tetragonal Sc$_{14}$AgNa$_6$As$_7$S$_{14}$ (P4$_1$) by ML-r2SCAN → predicted electronic band gap 0.30 eV
triclinic Fe$_2$CuS$_2$O$_{14}$Te$_2$ (P-1) by ML-HSE06 → predicted electronic band gap 3.59 eV
tetragonal YbB$_2$C$_2$ (P4/mbm), (001) slab by ML-PBEsol → surface energy per unit area 1.82 J/m^2
Rb3NbTe3Se (P1), (1-10) surface by ML-r²SCAN+rVV10 → surface energy per unit area 0.24 J/m^2
MnHfN2 (I41/amd), neutral N vacancy, N-rich by ML-r2SCAN → ΔE$_f$ 2.66 eV
orthorhombic VLiRb$_2$S$_4$ (Fddd) by ML-r²SCAN+rVV10 (remark: without LO-TO splitting) → top zone-centre optical mode 525 cm-1
orthorhombic SnSe (Cmcm) by ML-HSE06 → predicted electronic band gap 0.40 eV
tetragonal Pd$_2$BiF$_{11}$ (I4/mcm) by ML-HSE06 → predicted electronic band gap 2.56 eV